compound	symmetry	method	shear wave velocity [km s⁻¹]
rhombohedral Ba2 F1 Li1 O2	R-3m, no. 166	ML-r2SCAN	2.18
orthorhombic Ho2 Rh3 Sn5	Cmc2_1, no. 36	ML-r2SCAN	2.16
orthorhombic Na2S3 (sodium trisulfide)	Cmc2_1, no. 36	ML-r2SCAN+rVV10	2.56
TaW5Zn	P4/mmm	ML-r2SCAN	2.61
LaRh2Sb2	I4/mmm	ML-r2SCAN	1.90
hexagonal Ag1 Lu1 Si1	P-6m2, no. 187	ML-r2SCAN	2.65
tetragonal Au2 Pd1 Zn3	P4/mmm, no. 123	ML-r2SCAN	1.40
Sc4RhNi3	I4/mmm	ML-r2SCAN	2.86
cubic La4 Mg1 Ni4 Te2 Y8	Im-3, no. 204	ML-r2SCAN	1.98
CaTa2O5(OH)2	Amm2	ML-r2SCAN+rVV10	3.02
monoclinic Ba6 Cu2 Ge1	C2/m, no. 12	ML-r2SCAN	1.24
NbBr	P-3m1	ML-r2SCAN+rVV10	1.72
tetragonal As1 Pa1 S1	P4/mbm, no. 127	ML-r2SCAN	2.67
cubic Ba5 Bi24	I-43m, no. 217	ML-r2SCAN	1.077
hexagonal Ga9 Rh2 Sr1	P6/mmm, no. 191	ML-r2SCAN	2.52
monoclinic Ag1 As1 O8 P2	C2/m, no. 12	ML-r2SCAN	2.82
YSc4N5	I4/m	ML-r2SCAN	5.75
hexagonal Ge1 La1 Si7 Y7	P6_3/mcm, no. 193	ML-r2SCAN	3.47
tetragonal Au2 Sc1 Y2	P4/mbm, no. 127	ML-r2SCAN	1.50
Pu4SbTe2	Cmcm	ML-r2SCAN	1.61
monoclinic Mo1 O6 Sr2 Zn1	P2_1/c, no. 14	ML-r2SCAN	3.19
Ni2SiAs	P6/mmm	ML-r2SCAN	3.08
LaRuGa6	P4/mmm	ML-r2SCAN	2.23
Y12Ni6In	Im-3	ML-r2SCAN	2.28